tetragonal BaNiSn3 (space group #107) | ML-r2SCAN+rVV10, quasi-harmonic to first order | mean linear thermal expansion coefficient at 300 K from r2SCAN: 14.5 ×10⁻⁶ K⁻¹
orthorhombic Hf5Zr5As3P2 (space group #62) | ML-r2SCAN+rVV10 | orientation-averaged linear expansion coefficient α(300 K): 8.0 ×10⁻⁶ K⁻¹